# Neural-network predictions for real and hypothetical materials

[ML-DFT (r2SCAN)] HfO2 covered by crystalline Ca3Hf (remark: a learned potential made the glass; this method failed a lab check): effective metal work function = 3.30 eV
[ML-DFT (r2SCAN)] crystalline W3Tc on amorphous Al2O3 with 2 O/nm² between them (remark: a learned potential made the glass; this method failed a lab check): effective metal work function = 4.48 eV
[ML-DFT (r2SCAN)] SiO2 covered by Tl3Ir (remark: a learned potential made the glass; this method failed a lab check): effective metal work function = 3.69 eV
[ML-DFT (r2SCAN)] Al2O3 covered by largely disordered PdTi, interfacial oxygen 7 nm⁻² (remark: a learned potential made the glass; this method failed a lab check): effective metal work function = 4.29 eV
[ML-DFT (r2SCAN)] ZrO2 covered by crystalline WTaN2, interfacial oxygen 2 nm⁻² (remark: a learned potential made the glass; this method failed a lab check): effective metal work function = 4.71 eV
[ML-DFT (r2SCAN)] crystalline NbWC2 on amorphous ZrO2 with 4.5 O/nm² between them (remark: a learned potential made the glass; this method failed a lab check): effective metal work function = 4.02 eV
[ML-DFT (r2SCAN)] Al2O3 covered by Tl3Nb (remark: a learned potential made the glass; this method failed a lab check): effective metal work function = 3.85 eV
[ML-DFT (r2SCAN)] Al2O3 covered by largely disordered Ru3Sb (remark: a learned potential made the glass; this method failed a lab check): effective metal work function = 4.65 eV
[ML-DFT (r2SCAN)] HfO2 covered by crystalline Ti3ScN4, interfacial oxygen 4.5 nm⁻² (remark: a learned potential made the glass; this method failed a lab check): effective metal work function = 4.76 eV
[ML-DFT (r2SCAN)] ZrO2 covered by crystalline HfAlN2 (remark: a learned potential made the glass; this method failed a lab check): effective metal work function = 3.60 eV
[ML-DFT (r2SCAN)] Al2O3 covered by crystalline Mo3Ca, interfacial oxygen 7 nm⁻² (remark: a learned potential made the glass; this method failed a lab check): effective metal work function = 3.33 eV
[ML-DFT (r2SCAN)] HfO2 covered by crystalline Ru3Tc (remark: a learned potential made the glass; this method failed a lab check): effective metal work function = 4.40 eV
[ML-DFT (r2SCAN)] Al2O3 covered by largely disordered IrLu (remark: a learned potential made the glass; this method failed a lab check): effective metal work function = 3.54 eV
[ML-DFT (r2SCAN)] Al2O3 covered by Mn3In (remark: a learned potential made the glass; this method failed a lab check): effective metal work function = 4.23 eV
[ML-DFT (r2SCAN)] ZrO2 covered by crystalline NbTaN2 (remark: a learned potential made the glass; this method failed a lab check): effective metal work function = 3.89 eV
[ML-DFT (r2SCAN)] largely disordered PbRu on amorphous HfO2 with 4.5 O/nm² between them (remark: a learned potential made the glass; this method failed a lab check): effective metal work function = 4.95 eV
[ML-DFT (r2SCAN)] HfO2 covered by MoOs, interfacial oxygen 2 nm⁻² (remark: a learned potential made the glass; this method failed a lab check): effective metal work function = 4.30 eV
[ML-DFT (r2SCAN)] ZrO2 covered by YBi (remark: a learned potential made the glass; this method failed a lab check): effective metal work function = 3.54 eV
[ML-DFT (r2SCAN)] HfO2 covered by CaCo, interfacial oxygen 7 nm⁻² (remark: a learned potential made the glass; this method failed a lab check): effective metal work function = 3.42 eV
[ML-DFT (r2SCAN)] Al2O3 covered by crystalline Ru3Rh (remark: a learned potential made the glass; this method failed a lab check): effective metal work function = 4.90 eV
[ML-DFT (r2SCAN)] crystalline Ru3W on amorphous HfSiO4 (remark: a learned potential made the glass; this method failed a lab check): effective metal work function = 4.63 eV
[ML-DFT (r2SCAN)] Al2O3 covered by crystalline Si3VC4, interfacial oxygen 4.5 nm⁻² (remark: a learned potential made the glass; this method failed a lab check): effective metal work function = 4.04 eV
[ML-DFT (r2SCAN)] ZrO2 covered by Rh (remark: a learned potential made the glass; this method failed a lab check): effective metal work function = 4.76 eV
[ML-DFT (r2SCAN)] crystalline NbAlN2 on amorphous HfO2 (remark: a learned potential made the glass; this method failed a lab check): effective metal work function = 3.92 eV